Estimated by a model fitted to DFT

Crystal; Symmetry; System; Theory; Result
rhombohedral perovskite LaAlO3; -; Nb_La-Sr_Al complex; ML-HSE06; binding energy (positive if they attract) (between neutral defects) 3.91 eV
rock-salt MgO; -; B on Mg's site next to interstitial Cu; ML-HSE06; complex binding energy with E_F at the valence band's top 0.3 eV
zinc-blende SiC; -; Cr at an interstitial site and the B-on-Si substitution on neighbouring sites; ML-predicted HSE06; energy released by the reaction B_Si(0) + Cr_i(+2) → B_Si–Cr_i(+2) 2.5 eV
wurtzite GaN; P63mc; interstitial Li next to interstitial Ni; ML-predicted HSE06; binding energy (Fermi level at mid-gap) -0.06 eV
quartz-type GeO2; -; nearest-neighbor pair of the O vacancy and a Sr_Ge substitution; ML-predicted HSE06; binding energy, neutral complex from neutral partners 4.59 eV
zinc-blende SiGe; -; complex of a P atom occupying a Ge site and substitutional Se on the Ge sublattice, an ordered alloy; estimated HSE06; stabilization energy of the pair in P_Ge(+1) + Se_Ge(+2) → P_Ge–Se_Ge(+3) -0.58 eV
alpha-Al2O3; R-3c; Lu on Al's site next to Zn on Al's site; ML-estimated HSE06; pair binding energy at total charge 0 0.28 eV
bixbyite Y2O3; -; single N atom replacing O directly beside the Ni interstitial; estimated HSE06; association energy for N_O(+4) + Ni_i(+2) → N_O–Ni_i(+6) -2.11 eV
zinc-blende BN; -; nearest-neighbor pair of W on the B site and substitutional F on the N sublattice; ML-predicted HSE06; pair binding energy at total charge +4 -1.97 eV
monoclinic ZrO2; P21/c; Al_Zr substitutional defect next to Mn at a site normally held by Zr; estimated HSE06; pair binding energy for a Fermi level at the conduction band's bottom -0.2 eV
HfZrO4; Pc; La at a site normally held by Hf and a single Hf vacancy side by side, an ordered alloy; surrogate HSE06; binding energy of the -5 complex -0.16 eV
zinc-blende InP; F-43m; C_P-Ca_In complex; ML-predicted HSE06; complex binding energy for total charge -1 0.14 eV
diamond; -; C_i defect and Se on the C sublattice side by side; surrogate HSE06; fixed-charge binding energy (q = 0) 5.14 eV
w-AlN; -; Li atom occupying an Al site paired with interstitial Be; estimated HSE06; pair binding energy (Li_Al(-1) + Be_i(+2) → Li_Al–Be_i(+1)) 2.78 eV
α-Ge; -; tellurium at a germanium site next to a germanium vacancy; ML-HSE06; binding energy associated with Te_Ge(+2) + v_Ge(-1) → Te_Ge–v_Ge(+1) 1.75 eV
ferroelectric orthorhombic HfO2; -; Sr on Hf's site next to interstitial Mn; surrogate HSE06; fixed-charge binding energy (q = -4) -0.19 eV
β-Ga2O3; -; Fe substituting for Ga with one Ta atom in place of a host Ga atom as its nearest neighbour; ML-estimated HSE06; pair binding energy for a Fermi level at the conduction band's bottom 0.33 eV
bulk 2H-MoS2; -; Zn on the Mo site beside Li replacing a Mo atom; ML-predicted HSE06; binding energy for all-neutral constituents 1.33 eV
α-quartz SiO2; -; interstitial Cr next to interstitial K; ML-HSE06; charge-conserving binding energy for Cr_i(0) + K_i(-1) → Cr_i–K_i(-1) 1.03 eV
silicon; -; single Na interstitial and an interstitial Co atom on neighbouring sites; surrogate HSE06; fixed-charge binding energy for Co_i(+1) + Na_i(+1) → Co_i–Na_i(+2) -0.28 eV
zinc-blende GaP; F-43m; Sc at a site normally held by Ga directly beside Mg at a site normally held by Ga; surrogate HSE06; binding energy (positive if they attract) (between neutral defects) 0.01 eV
zinc-blende BAs; -; Ni interstitial beside As in place of one B atom; ML-predicted HSE06; equilibrium binding energy at mid-gap 0.16 eV
tetragonal rutile SnO2; -; complex of a Li atom occupying a Sn site and Li at a Sn site; ML-estimated HSE06; reaction energy gain for Li_Sn(0) + Li_Sn(+1) → Li_Sn–Li_Sn(+1) 2.12 eV
rutile TiO2; -; Ga-on-O substitution immediately neighbouring La occupying one Ti site; ML-HSE06; binding energy of the pair in charge state -1 0.25 eV